Properties predicted by machine learning for known or invented materials (not simulated directly).

We ran ML-HSE06 on Be2CN2O (space group Fmm2) and found that its refractive index is 1.9.
When Na8Al6Zr6TaNb9O50 (space group P1) is calculated with ML-r2SCAN, of the electrons alone, at long wavelengths, the refractive index is 2.1.